Output of a DFT surrogate (not calculations)

tetragonal Y<sub>8</sub>PdGe<sub>5</sub> (space group I-4) by ML-r²SCAN → E<sub>coh</sub> with spin-orbit coupling 4.92 eV/atom
Y4PdAsSe2 (space group P2/m) by ML-r2SCAN+rVV10 → E<sub>coh</sub> with spin-orbit coupling 5.41 eV/atom